formula, space group, functional, formation energy [eV/atom]
K3Li2SnP3, "C2/c, no. 15", ML-r²SCAN+rVV10, -0.61